These calculated values have been blurred a little, so none is exact

According to approximate r2SCAN, interstitial Cu [+1] in ZrO2 in P21/c (monoclinic) has a migration barrier (within the (1 0 0) plane) of 1.26 eV.

At the approximate HSE06 level, He_int [0] in SnO (tetragonal) shows a migration barrier (within the (0 0 1) plane) of 0.69 eV.

According to approximate HSE06, Zr on Ga's site next to a vacancy of Ga in monoclinic Ga2O3 (remark: Zr_Ga–v_Ga can rearrange into a lower defect; v_Ga can rearrange into a lower defect) has a charge-conserving binding energy for Zr_Ga(+1) + v_Ga(-3) → Zr_Ga–v_Ga(-2) of 1.45 eV.

At the approximate HSE06 level, H at an interstitial site next to the Mg_Hf substitutional defect in monoclinic HfO2 shows a binding energy of the complex formed via Mg_Hf(-2) + H_i(-1) → Mg_Hf–H_i(-3) of -0.16 eV.